At the ML-HSE06 level, LuWN$_{3}$ (space group P2$_{1}$/m, monoclinic) shows an electronic permittivity of 6.36.
According to ML-r²SCAN, Zn$_{3}$InGa$_{4}$MoN$_{9}$ (space group Pmn2$_{1}$, orthorhombic) has an electronic permittivity of 6.55.
At the ML-r²SCAN level, BaClF (barium fluorochloride) (space group P4/nmm, tetragonal) shows an electronic permittivity of 2.82.
At the ML-r²SCAN level, BaLiO$_{2}$ (space group P6$_{3}$/mmc, hexagonal) shows an electronic permittivity by r2SCAN of 3.53.
At the ML-HSE06 level, Al$_{3}$InNi$_{2}$S$_{8}$ (space group R-3m, rhombohedral) shows an electronic permittivity of 6.80.
According to ML-r²SCAN, KSbO3 (space group C2/m) has an electronic permittivity by r2SCAN of 3.03.
According to ML-r²SCAN, Na$_{2}$Ti$_{6}$O$_{13}$ (sodium hexatitanate) (space group C2/m, monoclinic) has an electronic permittivity of 4.70.
At the ML-HSE06 level, Fe3Ga7O14 (space group P21/m) shows an electronic permittivity of 4.05.
At the ML-r²SCAN level, K$_{2}$BeVS$_{4}$ (space group I-42m, tetragonal) shows an electronic permittivity of 4.73.
According to ML-r²SCAN, C$_{8}$H$_{8}$B$_{2}$F$_{4}$ (space group P2$_{1}$/c, monoclinic) has an electronic permittivity of 2.59.
At the ML-r²SCAN level, NaSn$_{2}$F$_{3}$Br$_{2}$ (space group Cmcm, orthorhombic) shows an electronic permittivity by r2SCAN of 3.68.
At the ML-HSE06 level, Y$_{2}$(SeO$_{4}$)$_{3}$ (yttrium selenate) (space group R-3c, rhombohedral) shows an electronic permittivity of 2.37.
According to ML-HSE06, Sc$_{2}$DyFeO$_{6}$ (space group Pc, monoclinic) has an electronic permittivity of 4.48.
According to ML-r²SCAN0, Lu$_{8}$Zr$_{5}$O$_{22}$ (space group Amm2, orthorhombic) has an electronic permittivity of 3.63.
At the ML-HSE06 level, MgZn$_{3}$Te$_{4}$ (space group I-42m, tetragonal) shows an electronic permittivity of 6.68.
At the ML-r²SCAN level, TaSbO$_{5}$ (space group Cc, monoclinic) shows an electronic permittivity by r2SCAN of 4.39.
At the ML-HSE06 level, GaSiS3 (space group P1) shows an electronic permittivity of 5.18.
At the ML-HSE06 level, Zr$_{3}$Ti$_{4}$I$_{10}$Br$_{8}$ (space group P-3m1, trigonal) shows an electronic permittivity of 4.76.
At the ML-r²SCAN level, MgGa3SnP5 (space group P1) shows an electronic permittivity by r2SCAN of 9.1.
At the ML-r²SCAN level, RaSrTiO4 (space group I4mm) shows an electronic permittivity of 4.73.
According to ML-r²SCAN0, Li2TiF6 (space group P2/m) has an electronic permittivity of 2.14.
At the ML-HSE06 level, ZnSiO$_{3}$ (zinc metasilicate) (space group C2/c, monoclinic) shows an electronic permittivity of 2.91.
At the ML-HSE06 level, BaMgAsH (space group P3m1) shows an electronic permittivity of 6.64.
According to ML-r²SCAN, Ba3Sr2Mg5Ge5 (space group R3) has an electronic permittivity of 17.4.
At the ML-r²SCAN level, Sr$_{2}$CaTeO$_{6}$ (space group I4/m, tetragonal) shows an electronic permittivity of 3.45.
According to ML-r²SCAN and r²SCAN+rVV10, GaIrS$_{3}$ (space group P2$_{1}$/m, monoclinic) has an electronic permittivity of 8.3.
At the ML-r²SCAN level, SrAl$_{4}$Ga$_{2}$O$_{10}$ (space group P6$_{3}$/m, hexagonal) shows an electronic permittivity of 3.23.
According to ML-r²SCAN, MgAl$_{2}$GeAs$_{2}$N$_{2}$ (space group P-1, triclinic) has an electronic permittivity of 7.37.
At the ML-HSE06, on the structure from r²SCAN+U level, CuWO$_{4}$ (copper tungstate) (space group P31m, trigonal) shows an electronic permittivity of 4.39.
At the ML-r²SCAN level, MgSO$_{4}$ (magnesium sulfate) (space group C2/m, monoclinic) shows an electronic permittivity by r2SCAN of 2.41.
According to ML-r²SCAN, Nb$_{12}$Al$_{3}$GaO$_{36}$ (space group P4$_{3}$2$_{1}$2, tetragonal) has an electronic permittivity by r2SCAN of 5.10.
At the ML-r²SCAN level, CdBa$_{2}$Se$_{3}$ (space group Cc, monoclinic) shows an electronic permittivity by r2SCAN of 5.37.